{"formula": "CsNa₂Al₃Ti₆N₁₂", "sg": "P3̄m1, No. 164", "xc": "ML-r2SCAN+rVV10", "bulk modulus [GPa]": 178}
{"formula": "CaScGe", "sg": "I4/mmm", "case": "(001) surface", "xc": "ML-RPBE", "adsorption energy of O by RPBE [eV]": -1.0}
{"formula": "Ca8SnBiIr2", "sg": "P4/mmm", "xc": "ML-r²SCAN", "plasma frequency [eV]": 2.2}
{"formula": "Na₄HfS₄", "sg": "I4̄2m, No. 121", "xc": "ML-HSE", "electronic permittivity": 3.4}
{"formula": "largely disordered Re₃Ru deposited on amorphous HfSiO₄, interfacial oxygen 7 nm⁻²", "xc": "ML-r²SCAN", "remark": "a learned potential made the glass", "unrelaxed work of separation [J/m²]": 1.0}
{"formula": "Co₃Ti deposited on amorphous Al₂O₃, interfacial oxygen 2 nm⁻²", "xc": "ML-r²SCAN", "remark": "a learned potential made the glass; this method failed a lab check", "effective work function [eV]": 4.4}
{"formula": "Ga₂TeSeO₈F₂", "sg": "C2, No. 5", "xc": "ML-r²SCAN", "hole mass [m_e]": 6}
{"formula": "a-SiO₂/a-HfO₂ heterostructure with a ternary oxide interlayer of 75 cation% Rb and 25 cation% Ag", "xc": "ML-r²SCAN", "remark": "a learned potential made the glass; this method failed a lab check; the HfO2 is largely crystalline", "threshold shift [V]": -1.94}
{"formula": "a-Fe₀.₆₅Co₀.₁₃Ge₀.₁₂P₀.₁", "xc": "ML-r²SCAN", "remark": "a learned potential made the glass", "density [g/cm³]": 7.6}
{"formula": "Ba₄Bi₂O", "sg": "I4mm, No. 107", "case": "La_Ba, in the growth that favours it most", "xc": "ML-r2SCAN+rVV10 with HSE06 band edges", "remark": "further charges may be stable", "formation energy with Fermi level in mid gap [eV]": -0.3}
{"formula": "RbIO₄", "sg": "C2, No. 5", "xc": "ML-HSE", "remark": "without LO-TO splitting", "highest zone-center phonon frequency [cm⁻¹]": 882}
{"formula": "melt-quenched amorphous Se₀.₆₄Ti₀.₂₉P₀.₀₇", "xc": "ML-r2SCAN+rVV10", "remark": "a learned potential made the glass", "formation energy [eV/atom]": -0.9}